Estimates for ideal, clean interfaces

compound	method	remark	work of separation [J/m²]
Ir2P(111) with a Nb(111) overlayer	estimated r²SCAN+rVV10	-	6.06
P63/mmc Hf(10-10) on P-3m1 Ag2F(01-11)	estimated r²SCAN+rVV10	-	3.56
MnIr(110) with a Nb2GaC(0001) overlayer	estimated r²SCAN+rVV10	-	5.22
P63/mmc TaS2(0001) on P63/mmc InSe(0001)	estimated r²SCAN+rVV10	this method failed a lab check: work of separation	0.28
Rb2TeCl6(111) with a Ta(111) overlayer	estimated r²SCAN+rVV10	this method failed a lab check: work of separation	1.76
Al(001) on HfO2(−111) (baddeleyite structure)	estimated r²SCAN+rVV10	this method failed a lab check: a work of adhesion's change between two substrates	1.19
Nb(110)/Sr-terminated orthorhombic perovskite-type SrZrO3(101) stack	estimated r²SCAN+rVV10	this method failed a lab check: a work of adhesion's change between two substrates	1.22
CaGeN2(001) with a CdO(100) overlayer	estimated r²SCAN+rVV10	-	1.71
BaTe(100) with a cubic ZnS(110) overlayer	estimated r²SCAN+rVV10	-	0.38
TaN(10-11) [P-6m2] with a Ta(110) overlayer	estimated r²SCAN+rVV10	-	4.9
I4/mcm V5Si3(100) on Fm-3m GeTe(100)	estimated r²SCAN+rVV10	this method failed a lab check: work of separation	3.26
GaSb(111)B with a Bi2Te2S(0001) overlayer	estimated r²SCAN+rVV10	-	0.34